ML-r2SCAN+U gives Rb2Zn4Mn2Si4O15 (P-1) (remark: without LO-TO splitting) a top zone-centre optical mode of 1046 cm-1. ML-r2SCAN gives Ba₈Ca₇MgPd₈Se₂₄ (Cm) an ion-clamped dielectric constant of 7.85. ML-r2SCAN gives the (01-15) surface plane of strontium orthovanadate (R-3m) (from the bulk band edges) a valence band maximum below the vacuum level of 6.93 eV. ML-BEEF-vdW, on RPBE's structures predicts that the (100) surface plane of Sc₃NbTe₄ (scandium niobium telluride) (P-43m) has a BEEF-vdW hydrogen adsorption energy E_ads of -0.36 eV.